Estimates for ideal, clean interfaces

With ML-estimated r2SCAN+rVV10, we obtain for Fm-3m Ag(111) on Pm-3n Mo3Ge(110) a work of separation of 2.89 J/m^2.

Calculations on hexagonal Tm(0001) covered by monoclinic MoO$_{2}$(010) with ML-estimated r2SCAN+rVV10 yield a work of separation of 4.1 J/m^2.

With ML-estimated r2SCAN+rVV10, we obtain for SiC(110) (F$\bar{4}$3m) covered by rhombohedral GeTe(11$\bar{2}$0) a work of separation of 2 J/m^2.

Calculations on cubic ScPdSb(110) covered by tetragonal TiAl(101) with ML-estimated r2SCAN+rVV10 (remark: this method failed a lab check: work of separation) yield a work of separation of 2.5 J/m^2.

Calculations on rhombohedral BaTiF$_{6}$(01$\bar{1}$2) covered by X$_{1}$-La$_{2}$SiO$_{5}$(10$\bar{1}$) with ML-estimated r2SCAN+rVV10 yield a work of separation of 0.81 J/m^2.

With ML-estimated r2SCAN+rVV10, we obtain for monoclinic CuAl(11$\bar{2}$) covered by tetragonal HfSiS(001) a work of separation of 0.78 J/m^2.

Calculations on cubic GeTe(110) covered by tetragonal V$_{5}$Si$_{3}$(110) with ML-estimated r2SCAN+rVV10 (remark: this method failed a lab check: work of separation) yield a work of separation of 2.57 J/m^2.

With ML-estimated r2SCAN+rVV10, we obtain for tetragonal CaMoO$_{4}$(101) covered by cubic AlP(110) a work of separation of 0.57 J/m^2.

Calculations on hexagonal YCu$_{5}$(10$\bar{1}$0) covered by tetragonal Co$_{2}$B(110) with ML-estimated r2SCAN+rVV10 yield a work of separation of 3.67 J/m^2.

With ML-estimated r2SCAN+rVV10, we obtain for chalcopyrite-type CuPN$_{2}$(100) covered by hexagonal NbN(10$\bar{1}$1) (remark: this method failed a lab check: work of separation) a work of separation of 3.44 J/m^2.

With ML-estimated r2SCAN+rVV10, we obtain for cubic Li$_{2}$Te(111) covered by cubic VH$_{2}$(111) (remark: this method failed a lab check: work of separation) a work of separation of 0.41 J/m^2.

Calculations on CrB-type TaB(111) covered by orthorhombic PdGe(111) with ML-estimated r2SCAN+rVV10 yield a work of separation of 3.14 J/m^2.

With ML-estimated r2SCAN+rVV10, we obtain for hexagonal Hf$_{5}$Si$_{3}$(10$\bar{1}$0) covered by cubic LaRu$_{2}$(110) a work of separation of 5.13 J/m^2.

With ML-estimated r2SCAN+rVV10, we obtain for cubic Cs$_{2}$PbCl$_{6}$(110) covered by orthorhombic ScAlO$_{3}$(001) a work of separation of 0.63 J/m^2.

Calculations on hexagonal Ti$_{2}$InN(0001) covered by hexagonal Zr(10$\bar{1}$0) with ML-estimated r2SCAN+rVV10 yield a work of separation of 3.86 J/m^2.

With ML-estimated r2SCAN+rVV10, we obtain for cubic LaRu$_{2}$(100) covered by tetragonal CuAu(001) a work of separation of 3.29 J/m^2.

Calculations on tetragonal Ta$_{5}$Si$_{3}$(211) covered by bcc Na(110) with ML-estimated r2SCAN+rVV10 yield a work of separation of 1.35 J/m^2.

Calculations on hexagonal LaGa$_{2}$(10$\bar{1}$2) covered by monoclinic ZrTe$_{3}$(001) with ML-estimated r2SCAN+rVV10 yield a work of separation of 1.29 J/m^2.

Calculations on cubic ZnSe(110) covered by trigonal Ag$_{2}$F(01$\bar{1}$1) with ML-estimated r2SCAN+rVV10 (remark: this method failed a lab check: work of separation) yield a work of separation of 0.76 J/m^2.

With ML-estimated r2SCAN+rVV10, we obtain for rhombohedral KPrO$_{2}$(0001) covered by trigonal CaIr$_{2}$P$_{2}$(0001) a work of separation of 0.72 J/m^2.

With ML-estimated r2SCAN+rVV10, we obtain for orthorhombic SrSn(010) covered by hexagonal WC(11$\bar{2}$0) a work of separation of 2.24 J/m^2.

Calculations on rhombohedral AlF$_{3}$(01$\bar{1}$2) covered by trigonal Ta$_{2}$C(10$\bar{1}$0) with ML-estimated r2SCAN+rVV10 (remark: this method failed a lab check: work of separation) yield a work of separation of 1.29 J/m^2.

With ML-estimated r2SCAN+rVV10, we obtain for orthorhombic BiTi$_{8}$O$_{7}$(010) covered by fcc Pd(111) a work of separation of 3.43 J/m^2.

Calculations on cubic ZnSe$_{2}$(100) covered by tetragonal BiOI(001) with ML-estimated r2SCAN+rVV10 yield a work of separation of 0.23 J/m^2.